# Values estimated by a neural network for possibly hypothetical materials (not simulated directly)

## Si3Sn3Ir10 (P4bm)
ML-r2SCAN meta-GGA results
volume: 16 Å³ per atom